## AgF₁₁Pu₂ (P1, no. 1)
ML-r²SCAN + spin-orbit coupling results
r2SCAN+SOC band gap: 0.7 eV

## Al₂Ba₂MgO₆ (R3̄m, no. 166)
ML-r²SCAN + spin-orbit coupling results
r2SCAN+SOC band gap: 4.8 eV

## O₆Pb₂TiZr (Cc, no. 9)
ML-r²SCAN + spin-orbit coupling results
r2SCAN+SOC band gap: 2.9 eV

## Ga₃GeMgP₅ (I4̄2d, no. 122)
ML-r²SCAN + spin-orbit coupling results
r2SCAN+SOC band gap: 1.7 eV

## NpO₆Rb₂Tl₃ (C2/m, no. 12)
ML-r²SCAN + spin-orbit coupling results
r2SCAN+SOC band gap: 0.8 eV

## H₆KLi₂Y (R3, no. 146)
ML-r²SCAN + spin-orbit coupling results
r2SCAN+SOC band gap: 3.8 eV

## Cs₂NbNiS₄ (Fddd, no. 70)
ML-r²SCAN + spin-orbit coupling results
r2SCAN+SOC band gap: 0.7 eV

## As₂Ca₂KRb (P4mm, no. 99)
ML-r²SCAN + spin-orbit coupling results
r2SCAN+SOC band gap: 1.9 eV

## ordered Ge₀.₈₇₅Si₀.₁₂₅O₂ (Cmmm, no. 65)
ML-r²SCAN + spin-orbit coupling results
r2SCAN+SOC band gap: 2.9 eV

## Fr3ScAs2O8 (P-3m1)
ML-r²SCAN + spin-orbit coupling results
r2SCAN+SOC band gap: 4.4 eV

## Cs3Nd2Sc2InSe8 (P-3m1)
ML-r²SCAN + spin-orbit coupling results
remark: 4f levels left out
r2SCAN+SOC band gap: 1.1 eV

## Ba₄Hf₂O₁₁Sc₂ (Ima2, no. 46)
ML-r²SCAN + spin-orbit coupling results
r2SCAN+SOC band gap: 3.6 eV

## InMg₂O₆P (C2/c, no. 15)
ML-r²SCAN + spin-orbit coupling results
r2SCAN+SOC band gap: 3.5 eV

## H34Au3C24Br3N8 (C2/c)
ML-r²SCAN + spin-orbit coupling results
r2SCAN+SOC band gap: 2.3 eV

## P3H10CdCl3Te (Pnma)
ML-r²SCAN + spin-orbit coupling results
r2SCAN+SOC band gap: 3.4 eV

## Cs₂MnSe₄Ti (Fddd, no. 70)
ML-r²SCAN + spin-orbit coupling results
r2SCAN+SOC band gap: 1.7 eV